Machine-learning estimates, not calculations

According to ML-HSE06, a complex of interstitial copper and an extra, interstitial hydrogen atom in HfO2 [Pca21] (remark: shallow levels aren't counted) has a E(+3/+2) − E_VBM of 2.04 eV. At the ML-predicted HSE06 level, Te at a site normally held by O with Zn on the Al sublattice as its nearest neighbour in alpha-Al2O3 [R-3c] (remark: shallow levels aren't counted) shows a +5/+4 ionization level above the VBM of 0.03 eV. According to ML-HSE06, a vacancy on the N site beside a P_Ga substitution in wurtzite GaN (remark: shallow levels aren't counted) has a 0/-1 level, VBM-referenced of 3.14 eV. According to ML-HSE06, As on Si's site next to interstitial Cr in diamond cubic Si [Fd-3m] (remark: shallow levels aren't counted) has a ε(+1/0) above the valence band maximum of 1.1 eV. At the ML-predicted HSE06 level, a complex of calcium at a zirconium site and selenium in place of one oxygen atom in monoclinic ZrO2 (remark: shallow levels aren't counted) shows a position of the +2/0 level above the VBM of 1.52 eV. According to estimated HSE06, a single Hf vacancy directly beside a single La atom replacing Zr in HfZrO4 [Pc] (an ordered alloy) (remark: shallow levels aren't counted) has a transition level for -2/-3 relative to the VBM of 1.96 eV. At the ML-HSE06 level, a complex of the Al vacancy and Li at a site normally held by Al at nearest-neighbour separation in wurtzite AlN (remark: shallow levels aren't counted) shows a -1/-2 charge-state transition energy above the VBM of 2.27 eV. According to ML-HSE06, the Ca_Sn-In_Sn pair in rutile SnO2 [P42/mnm] (remark: shallow levels aren't counted) has a E(-2/-3) − E_VBM of 1.96 eV. At the surrogate HSE06 level, Mg on O's site next to interstitial Mn in MgO [Fm-3m] (remark: shallow levels aren't counted) shows a E(+1/0) − E_VBM of 4.4 eV. According to surrogate HSE06, the Cu_Ge-Si_O pair in quartz-type GeO2 (remark: shallow levels aren't counted) has a thermodynamic charge transition level (+1/0) from the valence band of 3.33 eV. At the ML-estimated HSE06 level, Mo on B's site next to interstitial H in hexagonal BN (remark: shallow levels aren't counted) shows a +1/0 ionization level above the VBM of 2.59 eV. According to ML-predicted HSE06, a complex of Ge occupying one Ga site and Ta at a site normally held by Ga at nearest-neighbour separation in beta-Ga2O3 (remark: shallow levels aren't counted) has a transition level above valence band (+3/+2) of 3.01 eV.